Predictions of a model fitted to DFT:

Q: What does ML-HSEsol give for Sr16Co7SnP16 (P1)?
A: The mean atomic volume is 23.1 Å3/atom.

Task: estimate the ML-PBEsol result for BaMg2O3 (Cmc2_1, #36).
Answer: mean atomic volume 14.7 Å3/atom

Task: estimate the ML-r2SCAN result for Fe6CSn2 (Pm, #6).
Answer: mean atomic volume 13.4 Å3/atom

Task: estimate the ML-r2SCAN result for Na5AsI2 (R-3m, #166).
Answer: mean atomic volume 30.5 Å3/atom